Rough figures, taken from calculations and perturbed at random

## gallium nitride (GaN), C_Ga-O_N pair
approximate HSE06 results
pairing energy for p-type limit, EF = Ev (energy released on pairing): 0.51 eV

## HZO (HfZrO4) [Pc, no. 7], Sr_Hf-Sr_Hf pair, atomically ordered alloy
approximate HSE06 results
remark: the host may rearrange around Sr_Hf–Sr_Hf(0)
pairing energy for neutral defects (energy released on pairing): 0.18 eV

## zinc-blende CdTe [F-43m], Ga on Cd's site next to P on Te's site
approximate HSE06 results
pairing energy for EF = Ev + Eg/2 (energy released on pairing): 0.57 eV

## monoclinic gallium oxide, Mg_Ga-Zn_Ga pair
approximate HSE06 results
pairing energy for Mg_Ga (q = -1) + Zn_Ga (q = 0) -> (Mg_Ga-Zn_Ga) (q = -1) (energy released on pairing): 0.09 eV